Machine-learning estimates, not calculations

elemental silicon (Si), vanadium interstitial paired with a substitutional antimony dopant; ML-predicted HSE06 (remark: shallow levels aren't counted); transition level above valence band (+1/0): 0.95 eV
4H-SiC [P63mc], Ga on C's site next to Si on C's site; ML-predicted HSE06 (remark: shallow levels aren't counted); transition level above valence band (0/-1): 1.66 eV
monoclinic hafnium(IV) oxide [P21/c, no. 14], W(Hf)-B(Hf); ML-estimated HSE06; binding energy (positive if they attract) (Fermi level at mid-gap): 1.05 eV
alpha-Al2O3 [R-3c], I on O's site next to interstitial F; ML-HSE06 (remark: shallow levels aren't counted); transition level above valence band (0/-2): 7.68 eV
monoclinic zirconium(IV) oxide, C(i)-Sc(Zr); surrogate HSE06; binding energy (positive if they attract) (Sc_Zr(-1) + C_i(0) → Sc_Zr–C_i(-1)): 0.34 eV